ML estimates for possibly hypothetical materials (not simulated directly).

- CuAlP2Se6 (space group R3), N on Se's site: ML-HSE06 hybrid DFT (remark: further charges may be stable) transition level above valence band (0/-1) 0.49 eV
- Ra2HoCl7 (space group P21/c, #14): ML-r2SCAN meta-GGA energy of formation -2.84 eV/atom